Values estimated by a neural network for materials that may not exist

Na2ZrTeO6 in Fm-3m, at 300 K | ML-r²SCAN+U | cutoff frequency for 90% of the phonon heat transport 272 cm⁻¹